A fitted model's guesses for possibly hypothetical materials:

With ML-HSE, we obtain for YLaNa₂S₂O₂ (space group P4/m) a formation energy of -2.45 eV per atom. With ML-r2SCAN+rVV10, we obtain for a Pt₃Sn(111)/molybdenum disilicide-structured MoSi₂(001) stack (remark: this method failed a lab check) a work of separation of 3.53 J/m². With ML-r2SCAN+rVV10 on a learned potential's paths, we obtain for Liᵢ diffusion in GaLiRb₂F₆ (space group R-3m) (ion charge: 2, path: the easiest) a migration barrier of 0.39 eV. Calculations on the F₂SGe₂(100) surface (space group C2/m) with ML-r²SCAN yield a surface energy of 0.06 J/m². Calculations on the HfSc₈Zn₃Ge₇Pt₃₅(112) surface (space group P4/mmm) with ML-r²SCAN yield a surface energy of 1.72 J/m². With ML-r²SCAN, we obtain for CrInHgS₄ (space group I-4) a formation energy of -0.58 eV per atom. Calculations on RbAuO2 (space group R-3m) with ML-r²SCAN yield a hole mass of 2.17 m_e. Calculations on Pt₂Te₃ on AlSb(001) with ML-r²SCAN yield an interface energy of 0.15 J/m². Calculations on SnZrMg₂Na₄S₈ (space group I-4) with ML-DD-r2SCANH with spin-orbit coupling yield an estimated band gap of 4.18 eV. Calculations on monolayer ZrS3 on Re(0001) with ML-r2SCAN+rVV10 with HSE06 band edges (remark: this method failed a lab check) yield an electron barrier of 0.08 eV. With ML-r2SCAN+rVV10, we obtain for a Ru(0001)/ζ-Fe2N-structured W₂C(101) stack (remark: this method failed a lab check) a work of separation of 4.73 J/m². Calculations on PtIr₇Zr₇N₂₆ (space group P6₃/mmc) with ML-r²SCAN yield a shear modulus of 126 GPa. Calculations on Cu3Au(111) on BaWO4(101) (scheelite structure) with ML-r2SCAN+rVV10 (remark: this method failed a lab check) yield a work of separation of 0.49 J/m². With ML-r²SCAN, we obtain for Mo₄Zr₂Si₃C₃ (space group Fd-3m) a formation energy of -0.45 eV per atom. Calculations on a cubic ErMg(110)/tetragonal MnPt(101) junction with ML-r2SCAN+rVV10 (remark: this method failed a lab check) yield a work of separation of 3.30 J/m². With ML-r²SCAN, we obtain for the ordered NaSr₀.₇₅Ca₀.₂₅Bi(110) surface (space group P-1) a surface energy of 0.47 J/m².